Estimates from a network trained on simulations for materials that may not exist.

Ba₂CuTeO₆ (Cmc2₁, #36)
functional: ML-r2SCAN+U shifted to the HSE06 gap
optical absorption coefficient for vertical transitions at a wavelength of 589 nm: 0 per μm

LiTeF₅ (Cc, #9)
functional: ML-r2SCAN shifted to the HSE06 gap
optical absorption coefficient for vertical transitions at a wavelength of 589 nm: 0 per μm

In₃Fe₂O₇ (Cm, #8)
functional: ML-r2SCAN+U shifted to the HSE06 gap
optical absorption coefficient for vertical transitions at a wavelength of 589 nm: 3 per μm

RbNaPuF₆ (P3̄1c, #163)
functional: ML-r2SCAN shifted to the HSE06 gap
optical absorption coefficient for vertical transitions at a wavelength of 589 nm: 0 per μm